Estimated by a model fitted to DFT

## elemental silicon, nearest-neighbor I_Si–V_Si pair
surrogate hybrid DFT (HSE06) results
association energy (I_Si[2+] + V_Si[0] ⇌ (I_Si–V_Si)[2+], > 0 is attractive): 3 eV

## θ-aluminum(III) oxide, nearest-neighbor Te_O–Zn_Al pair
surrogate hybrid DFT (HSE06) results
remark: shallow levels aren't counted
(0/1-) CTL above the VBM: 2.62 eV

## 3C-SiC (F-43m), Mg on Si's site next to N on C's site
estimated hybrid DFT (HSE06) results
remark: shallow levels aren't counted
(0/1-) CTL above the VBM: 0.6 eV

## wurtzite beryllium monoxide, selenium diffusing interstitially, q=+2
estimated DFT (r2SCAN) results
migration barrier: 1.82 eV

## m-hafnium(IV) oxide, nearest-neighbor Lu_Hf–Mg_Hf pair
ML-estimated hybrid DFT (HSE06) results
remark: shallow levels aren't counted
(0/1-) CTL above the VBM: 0.94 eV

## baddeleyite (zirconium(IV) oxide), nearest-neighbor Li_Zr–Sc_Zr pair
surrogate hybrid DFT (HSE06) results
association energy (Li_Zr[0] + Sc_Zr[1-] ⇌ (Li_Zr–Sc_Zr)[1-], > 0 is attractive): 0.48 eV

## β-gallium sesquioxide, diffusion of gallium-site rhenium via gallium vacancies, q=+1
surrogate DFT (r2SCAN) results
migration barrier: 3.1 eV

## gallium mononitride, nearest-neighbor Be_i–H_i pair
ML-predicted hybrid DFT (HSE06) results
association energy (Be_i[2+] + H_i[1-] ⇌ (Be_i–H_i)[1+], > 0 is attractive): 2.06 eV

## rutile TiO2 (P42/mnm), Fe on Ti's site next to Li on Ti's site
ML-predicted hybrid DFT (HSE06) results
remark: shallow levels aren't counted
(0/1-) CTL above the VBM: 0.73 eV

## hafnium zirconate (No. 7), nearest-neighbor Si_Hf–Zn_Hf pair, ordered mixed crystal
estimated hybrid DFT (HSE06) results
remark: shallow levels aren't counted
(0/1-) CTL above the VBM: 1.27 eV

## tetragonal germanium(IV) oxide, nearest-neighbor Sc_Ge–V_Ge pair
estimated hybrid DFT (HSE06) results
association energy (Sc_Ge[0] + V_Ge[0] ⇌ (Sc_Ge–V_Ge)[0], > 0 is attractive): 1.46 eV

## ZnTe (F-43m), He migration by the interstitial mechanism, zinc-blende, charge 0
ML-estimated hybrid DFT (HSE06) results
migration barrier: 0.64 eV

## h-boron nitride, nearest-neighbor B_N–Ga_B pair
ML-predicted hybrid DFT (HSE06) results
remark: shallow levels aren't counted
(1-/2-) CTL above the VBM: 4.49 eV

## wurtzite AlN (P63mc), C on N's site next to In on Al's site
surrogate hybrid DFT (HSE06) results
association energy (C_N[1+] + In_Al[0] ⇌ (C_N–In_Al)[1+], > 0 is attractive): 0.32 eV

## diamond (carbon), nearest-neighbor Cr_i–K_i pair
estimated hybrid DFT (HSE06) results
remark: shallow levels aren't counted
(0/1-) CTL below the CBM: 0.17 eV

## gallium monoarsenide, nearest-neighbor C_As–W_Ga pair
surrogate hybrid DFT (HSE06) results
association energy (neutral defects, > 0 is attractive): 1.44 eV